Estimated by a model fitted to DFT

Task: estimate the ML-predicted r²SCAN+rVV10 result for Ir2Si(010) on LuNiSb(110) (remark: this method failed a lab check: work of separation).
Answer: separation work 3.42 J/m^2